Values estimated by a neural network for known or invented materials:

an ML model of a learned potential gives Si-Ta-Al-O-N glass (cation ratio Si:Ta:Al = 75:17:8, N/(N+O) = 0.22) a volumetric mass density of 3.42 g/cc.
ML-r2SCAN+rVV10 with HSE06 band edges predicts that InN(11$\bar{2}$0) [P6$_{3}$mc]/RbErS$_{2}$(10$\bar{1}$4) [R$\bar{3}$m] (remark: 4f levels left out) has a barrier height for holes going from InN to RbErS$_{2}$ of 0.24 eV.
ML-HSE06 hybrid DFT predicts that a (0 1 1)-oriented CuLu$_{2}$LiSe$_{4}$ surface (space group Pmc2$_{1}$) (from the bulk band edges) has an ionisation energy of 5.68 eV.
ML-r2SCAN meta-GGA gives Yb4Pd7Sb6 (space group Im-3m) an estimated VBM–CBM gap of 0.00 eV.
ML-r2SCAN+rVV10 with HSE06 band edges gives Y$_{6}$WO$_{12}$(10$\bar{1}$1) [R$\bar{3}$] with a TaSi$_{2}$(0001) [P6$_{4}$22] overlayer (remark: this method failed a lab check) an electron injection barrier of 0.54 eV.
ML-r2SCAN+rVV10 gives the TiN(001)/GaPO$_{4}$(01$\bar{1}$2) interface (remark: this method failed a lab check) an ideal work of separation (W$_{sep}$) of 1.22 J/m2.
ML-HSE06 + spin-orbit coupling predicts that the CdSe/AlAs$_{1-x}$Sb$_{x}$ (x = 0.5625) heterojunction grown on InP(110) (remark: this method failed a lab check) has a barrier height for holes going from CdSe to AlAs$_{0.4375}$Sb$_{0.5625}$ of -0.92 eV.
ML-r2SCAN meta-GGA gives ZrPd$_{2}$La (space group I4/mmm) a G-modulus of 21.5 GPa.
ML-r2SCAN meta-GGA gives CaNa2Se2 (space group I41/amd) a static dielectric constant of 9.2.
ML-r2SCAN+U predicts that VSn$_{2}$BaF$_{8}$ (space group P$\bar{1}$) has a G-modulus of 17.1 GPa.
ML-r2SCAN+rVV10 gives Co(0001) on Ta-ended TaB2(0001) (aluminium diboride structure) (remark: this method failed a lab check) an ideal work of separation (W$_{sep}$) of 5.38 J/m2.
ML-r2SCAN+D3 predicts that amorphous Ga21Sb31S48 (remark: a learned potential made the glass) has a formation energy per atom of -0.38 eV per atom.
ML-HSE06 on a learned potential's paths gives O hopping between interstitial positions in YAsO$_{3}$ (space group P2$_{1}$/m) (path: the easiest) a diffusion barrier of 0.73 eV.
ML-r2SCAN+rVV10 predicts that a (0 0 1)-oriented Ga$_{2}$Hf$_{5}$Sb surface (space group I4/mcm) has an E$_{vac}$ − E$_{F}$ of 4.13 eV.
ML-r2SCAN meta-GGA predicts that CuCo4TaS8 (space group F-43m) has a static dielectric constant of 14.6.
ML-r2SCAN meta-GGA predicts that a neutral N-site vacancy in TiSr$_{4}$N$_{4}$ (space group P$\bar{1}$) (at the N-rich extreme) has a ΔE$_{f}$ of 2.89 eV.
ML-GW (G₀W₀@r2SCAN) predicts that SrAs (space group P$\bar{6}$2m) has an estimated VBM–CBM gap of 1.00 eV.
ML-r2SCAN+rVV10 gives amorphous N39Hf36Al25 oxide (remark: a learned potential made the glass) a formation energy per atom of -2.78 eV per atom.
ML-r2SCAN meta-GGA predicts that RuPdSc$_{4}$ (space group F$\bar{4}$3m) has a formation energy from the elements of -0.57 eV per atom.
an ML model of a dielectric-dependent hybrid + spin-orbit coupling gives the Ba$_{0.5}$Pb$_{0.5}$Sn$_{0.5}$Ti$_{0.5}$O$_{3}$/KNbO$_{3}$ heterojunction grown on KNbO$_{3}$(001) (remark: this method failed a lab check) a barrier height for holes going from Ba$_{0.5}$Pb$_{0.5}$Sn$_{0.5}$Ti$_{0.5}$O$_{3}$ to KNbO$_{3}$ of 0.39 eV.
ML-r2SCAN meta-GGA predicts that AlMgSiO$_{x}$ glass (Al:Mg:Si = 74:16:10) (remark: a learned potential made the glass) has an estimated E$_{g}$ including tail states of 4.03 eV.
ML-HSE06 hybrid DFT predicts that V$_{4}$NiH$_{28}$C$_{32}$O$_{8}$ (space group Aem2) has an estimated VBM–CBM gap of 2.16 eV.
ML-r2SCAN meta-GGA predicts that Ge–As–Te–Se glass (28 at.% Ge, 29 at.% As, 23 at.% Te and 20 at.% Se) (remark: a learned potential made the glass) has a static dielectric constant of 17.5.
an ML model of a learned potential predicts that amorphous Si56La33Ta11 oxide has a volumetric mass density of 4.34 g/cc.